Machine-learning estimates for possibly hypothetical materials.

* MgZn2Se3 in Cc, As on Se's site, in the growth that favours it most: ML-r²SCAN with HSE06 band edges (remark: further charges may be stable) defect formation energy of the -1 charge state for E<sub>F</sub> at the valence band edge 2.2 eV
* B6As in R-3m, C on As's site, in the growth that favours it most: ML-r²SCAN with HSE06 band edges (remark: further charges may be stable) defect formation energy of the -1 charge state for E<sub>F</sub> at the valence band edge 2.7 eV